Surrogate-model predictions

With estimated r2SCAN+rVV10, we obtain for Fm-3m Ir(111) on Fm-3m CaO(100) (remark: this method failed a lab check: work of separation) an ideal work of separation of 1.16 J/m^2. Calculations on YSi$_{2}$(11$\bar{2}$0) (P6/mmm) covered by ZrSi$_{2}$(001) (Cmcm) with estimated r2SCAN+rVV10 yield an ideal work of separation of 1.65 J/m^2. Calculations on RuGa$_{2}$(010) (Fddd) covered by Ta$_{4}$N$_{5}$(100) (I4/m) with estimated r2SCAN+rVV10 (remark: this method failed a lab check: work of separation) yield an ideal work of separation of 2.39 J/m^2. Calculations on YNbO$_{4}$(22$\bar{1}$) (C2/c) covered by Sb$_{2}$Te(0001) (P$\bar{3}$m1) with estimated r2SCAN+rVV10 (remark: this method failed a lab check: work of separation) yield an ideal work of separation of 0.4 J/m^2.